# Neural-network predictions

We ran ML-r2SCAN meta-GGA on the a-SiO2/a-HfO2 interface with Li–Sr oxide interlayer (cation ratio 50:50) (remark: a learned potential made the glass; this method failed a lab check; the HfO2 is largely crystalline) and found that its shift in threshold voltage is -1.048 V.
When the a-SiO2/a-HfO2 interface with Al–Sc oxide interlayer (cation ratio 50:50) is calculated with ML-r2SCAN meta-GGA (remark: a learned potential made the glass; this method failed a lab check; the HfO2 is largely crystalline), the shift in threshold voltage is -0.018 V.
We ran ML-r2SCAN meta-GGA on amorphous SiO2/HfO2 with an oxide layer of 75% Pb and 25% Nb (remark: a learned potential made the glass; this method failed a lab check; the HfO2 is largely crystalline) and found that its shift in threshold voltage is -0.725 V.
We ran ML-r2SCAN meta-GGA on amorphous SiO2/HfO2 with an oxide layer of 75% La and 25% Nb (remark: a learned potential made the glass; this method failed a lab check; the HfO2 is largely crystalline) and found that its shift in threshold voltage is -0.504 V.
When the a-SiO2/a-HfO2 interface with Ti–Hg oxide interlayer (cation ratio 75:25) is calculated with ML-r2SCAN meta-GGA (remark: a learned potential made the glass; this method failed a lab check; the HfO2 is largely crystalline), the shift in threshold voltage is -0.425 V.
When SiO2/HfO2 (amorphous, dipole layer: Al oxide, cation dose: 3.6×10¹⁴/cm²) is calculated with ML-r2SCAN meta-GGA (remark: a learned potential made the glass; this method failed a lab check; the HfO2 is largely crystalline), the shift in threshold voltage is 0.200 V.
We ran ML-r2SCAN meta-GGA on amorphous SiO2/HfO2 with an oxide layer of 75% Pr and 25% Pa (remark: a learned potential made the glass; this method failed a lab check; the HfO2 is largely crystalline) and found that its shift in threshold voltage is -0.430 V.
When amorphous SiO2/HfO2 with an oxide layer of 50% Dy and 50% Gd, at 3.6×10¹⁴ cations/cm² is calculated with ML-r2SCAN meta-GGA (remark: a learned potential made the glass; this method failed a lab check; the HfO2 is largely crystalline), the shift in threshold voltage is -0.416 V.
We ran ML-r2SCAN meta-GGA on the a-SiO2/a-HfO2 interface with Ga–In oxide interlayer (cation ratio 75:25) (remark: a learned potential made the glass; this method failed a lab check; the HfO2 is largely crystalline) and found that its shift in threshold voltage is 0.047 V.
We ran ML-r2SCAN meta-GGA on amorphous SiO2/HfO2 with an oxide layer of 75% U and 25% Si (remark: a learned potential made the glass; this method failed a lab check; the HfO2 is largely crystalline) and found that its shift in threshold voltage is -0.259 V.
When the a-SiO2/a-HfO2 interface with B–Tm oxide interlayer (cation ratio 50:50) is calculated with ML-r2SCAN meta-GGA (remark: a learned potential made the glass; this method failed a lab check; the HfO2 is largely crystalline), the shift in threshold voltage is -0.191 V.
We ran ML-r2SCAN meta-GGA on the a-SiO2/a-HfO2 interface with Ga–Pa oxide interlayer (cation ratio 50:50) (remark: a learned potential made the glass; this method failed a lab check; the HfO2 is largely crystalline) and found that its shift in threshold voltage is -0.034 V.